Approximate values from a learned model for possibly hypothetical materials (not calculations)

Zn3P2(001) (P42/nmc)/Lu2O3(110) (Ia-3) heterojunction by ML-r²SCAN+rVV10 with HSE06 band edges -> valence-band offset (film minus the substrate) 3.60 eV
LiH(100) (Fm-3m)/PbTiO3(100) (Pm-3m) heterojunction, fit 2 by ML-r²SCAN+rVV10 with HSE06 band edges -> valence-band offset (film minus the substrate) 0.95 eV
ZnSe(110) (F-43m)/Cu3TaTe4(100) (P-43m) heterojunction by ML-r²SCAN+rVV10 with HSE06 band edges -> valence-band offset (film minus the substrate) -1.17 eV
La2O2Se(01-11) (P-3m1)/GaAs(110) (F-43m) heterojunction by ML-r²SCAN+rVV10 with HSE06 band edges -> valence-band offset (film minus the substrate) -1.16 eV
SrBi2O4(100) (C2/m)/GeO2(10-10) (P3121) heterojunction by ML-r²SCAN+rVV10 with HSE06 band edges -> valence-band offset (film minus the substrate) 1.95 eV
Xe(100) (Fm-3m)/MnF2(100) (P42/mnm) heterojunction by ML-r²SCAN+rVV10 with HSE06 band edges -> valence-band offset (film minus the substrate) -0.64 eV
InAs(110) (F-43m)/SrP(10-10) (P-62m) heterojunction by ML-r²SCAN+rVV10 with HSE06 band edges -> valence-band offset (film minus the substrate) -0.21 eV
GaP(110) (F-43m)/CdBr2(0001) (P63mc) [4H polytype] heterojunction by ML-r²SCAN+rVV10 with HSE06 band edges -> valence-band offset (film minus the substrate) 2.21 eV
Sb2Te3(0001) (R-3m)/ZnSnSb2(110) (I-42d) heterojunction by ML-r²SCAN+rVV10 with HSE06 band edges -> valence-band offset (film minus the substrate) -0.33 eV
Pnma BaSi2O5(100) on Pbcn MgNb2O6(100) by ML-r²SCAN+rVV10 with HSE06 band edges -> valence-band offset (film minus the substrate) -0.46 eV
MgMoN2(10-12) (P63/mmc)/InN(11-20) (P63mc) heterojunction, fit 2 by ML-r²SCAN+rVV10 with HSE06 band edges -> valence-band offset (film minus the substrate) 1.37 eV
R-3m KErTe2(0001) on Fm-3m NaF(100) by ML-r²SCAN+rVV10 with HSE06 band edges (remark: 4f levels left out) -> valence-band offset (film minus the substrate) 5.95 eV
BaO2(001) (I4/mmm)/GaS(0001) (P63/mmc) heterojunction by ML-r²SCAN+rVV10 with HSE06 band edges -> valence-band offset (film minus the substrate) 0.42 eV
F-43m TiPtSn(110) on Pm-3m TlBr(110) by ML-r²SCAN+rVV10 with HSE06 band edges -> valence-band offset (film minus the substrate) 1.51 eV
La3TaO7(110) (Cmcm)/Cu2HgGeS4(001) (I-42m) heterojunction by ML-r²SCAN+rVV10 with HSE06 band edges -> valence-band offset (film minus the substrate) -1.52 eV
P42/nmc HfO2(101) on Pca21 HfO2(100), fit 2 by ML-r²SCAN+rVV10 with HSE06 band edges -> valence-band offset (film minus the substrate) 0.13 eV
RbNdSe2(10-11) (R-3m)/GaSb(110) (F-43m) heterojunction by ML-r²SCAN+rVV10 with HSE06 band edges (remark: 4f levels left out) -> valence-band offset (film minus the substrate) -1.44 eV
PtS2(0001) (P-3m1)/OsAs2(001) (Pnnm) heterojunction by ML-r²SCAN+rVV10 with HSE06 band edges -> valence-band offset (film minus the substrate) 0.01 eV
Ia-3 Dy2O3(110) on F-43m ZnSe(110) by ML-r²SCAN+rVV10 with HSE06 band edges (remark: 4f levels left out) -> valence-band offset (film minus the substrate) -1.94 eV
MnTe(10-12) (P63/mmc)/BaF2(110) (Fm-3m) heterojunction, fit 3 by ML-r²SCAN+rVV10 with HSE06 band edges -> valence-band offset (film minus the substrate) 5.64 eV
ZrCoBi(110) (F-43m)/SiC(111)A (F-43m) heterojunction, fit 4 by ML-r²SCAN+rVV10 with HSE06 band edges -> valence-band offset (film minus the substrate) 0.82 eV
Zr2N2S(0001) (P63/mmc)/Sb2Se3(100) (Pnma) heterojunction by ML-r²SCAN+rVV10 with HSE06 band edges -> valence-band offset (film minus the substrate) -0.13 eV
SrSi6N8(100) (Imm2)/AlF3(10-14) (R-3c) heterojunction by ML-r²SCAN+rVV10 with HSE06 band edges -> valence-band offset (film minus the substrate) 4.74 eV
SrGa4O7(100) (C2/c)/MoSe2(0001) (P63/mmc) heterojunction by ML-r²SCAN+rVV10 with HSE06 band edges -> valence-band offset (film minus the substrate) -1.43 eV